Estimates for ideal, clean interfaces

estimated r²SCAN+rVV10 gives Nb3Sn(110) [Pm-3n] covered by Ba3SnO(100) [Pm-3m] a W_sep of 2.09 J/m².
estimated r²SCAN+rVV10 gives Ti(10-11) [P63/mmc] covered by TiIr3(111) [Pm-3m] a W_sep of 5.53 J/m².
estimated r²SCAN+rVV10 predicts that AgAlSe2(110) [I-42d] covered by NbN(100) [Fm-3m] (remark: this method failed a lab check: work of separation) has a W_sep of 1 J/m².
estimated r²SCAN+rVV10 gives Re(0001) on a Sr2TiO4(001) substrate (remark: this method failed a lab check: a work of adhesion's change between two substrates) a W_sep of 1.09 J/m².
estimated r²SCAN+rVV10 gives Ba2PCl(01-12) [R-3m] covered by CoSn2(110) [I4/mcm] (remark: this method failed a lab check: work of separation) a W_sep of 0.96 J/m².
estimated r²SCAN+rVV10 predicts that WB(001) [I41/amd] covered by NdMg2(111) [Fd-3m] has a W_sep of 3.09 J/m².
estimated r²SCAN+rVV10 predicts that Al2O3(0001) [R-3c] covered by Fe(100) [Im-3m] (remark: this method failed a lab check: work of separation) has a W_sep of 1.25 J/m².
estimated r²SCAN+rVV10 predicts that PdCoO2(0001) [R-3m] covered by Cu3Au(111) [Pm-3m] has a W_sep of 3.92 J/m².
estimated r²SCAN+rVV10 gives MgGeP2(001) [I-42d] covered by Mn2Au(110) [I4/mmm] (remark: this method failed a lab check: work of separation) a W_sep of 1.88 J/m².
estimated r²SCAN+rVV10 predicts that Pt(111) on HfN(110) (rock salt structure) (remark: this method has passed no lab check, and failed one on pairs that react) has a W_sep of 4.37 J/m².
estimated r²SCAN+rVV10 gives Fd-3m Mg2GeO4(110) on Pmc21 ScAlN2(010) [wurtzite (10-10)] a W_sep of 2.07 J/m².
estimated r²SCAN+rVV10 gives ZnO(10-10) [P63mc] covered by Cu2CdGeS4(110) [Pmn21] a W_sep of 0.63 J/m².
estimated r²SCAN+rVV10 gives Ca(001) on a TiN(110) substrate (remark: this method has passed no lab check, and failed one on pairs that react) a W_sep of 2.52 J/m².
estimated r²SCAN+rVV10 predicts that MgSe2(100) [Pa-3] covered by PrHg(111) [Pm-3m] (remark: this method failed a lab check: work of separation) has a W_sep of 2.77 J/m².
estimated r²SCAN+rVV10 predicts that SmSF(001) [P4/nmm] covered by CuAlSe2(101) [I-42d] has a W_sep of 0.41 J/m².
estimated r²SCAN+rVV10 predicts that Fm-3m ZrC(100) on Pna21 ZnSiN2(010) (remark: this method failed a lab check: work of separation) has a W_sep of 1.62 J/m².
estimated r²SCAN+rVV10 gives Co2B(101) [I4/mcm] covered by ZrRh3(110) [Pm-3m] a W_sep of 4.64 J/m².
estimated r²SCAN+rVV10 gives Pd4S(001) [P-421c] covered by Ta2C(0001) [P-3m1] a W_sep of 5.27 J/m².
estimated r²SCAN+rVV10 gives PbS(100) [Fm-3m] covered by YPd3(100) [Pm-3m] (remark: this method failed a lab check: work of separation) a W_sep of 2.08 J/m².
estimated r²SCAN+rVV10 gives ThTe(110) [Pm-3m] covered by ZrN(100) [Fm-3m] a W_sep of 1.44 J/m².
estimated r²SCAN+rVV10 gives CsAgO(110) [I4/m] covered by Pt2Ge3(100) [Pnma] (remark: this method failed a lab check: work of separation) a W_sep of 0.76 J/m².
estimated r²SCAN+rVV10 gives LiNbO2(0001) [P63/mmc] covered by CaCO3(0001) [R-3c] a W_sep of 0.74 J/m².
estimated r²SCAN+rVV10 gives Pm-3m TmAu(111) on I4/mcm Hf2Si(101) a W_sep of 2.93 J/m².
estimated r²SCAN+rVV10 gives CuZn(110) on a Zr-terminated SrZrO3(010) substrate (remark: this method failed a lab check: a work of adhesion's change between two substrates) a W_sep of 1.04 J/m².
estimated r²SCAN+rVV10 gives Fd-3m LiGa(110) on Fd-3m HfW2(110) a W_sep of 3.17 J/m².
estimated r²SCAN+rVV10 predicts that RuP2(101) [Pnnm] covered by Fe3O4(100) [Fd-3m] (remark: this method failed a lab check: work of separation) has a W_sep of 1.93 J/m².
estimated r²SCAN+rVV10 predicts that Li(110) [Im-3m] covered by NiMnSb(100) [F-43m] has a W_sep of 2.15 J/m².
estimated r²SCAN+rVV10 predicts that CsH(110) [Fm-3m] covered by MoB(001) [I41/amd] (remark: this method failed a lab check: work of separation) has a W_sep of 0.85 J/m².
estimated r²SCAN+rVV10 predicts that Ce(111) on a MgWO4(−111) substrate (remark: this method failed a lab check: a work of adhesion's change between two substrates) has a W_sep of 2.37 J/m².
estimated r²SCAN+rVV10 predicts that R-3m PdCoO2(01-12) on I4/mcm Hf2Ge(211) has a W_sep of 3.37 J/m².
estimated r²SCAN+rVV10 predicts that Cmcm HfGe2(010) on Imma Ca3GeO(121) (remark: this method failed a lab check: work of separation) has a W_sep of 1.42 J/m².
estimated r²SCAN+rVV10 predicts that Nb(110) on a SrVO3(110) substrate (remark: this method has passed no lab check, and failed one on pairs that react) has a W_sep of 2.57 J/m².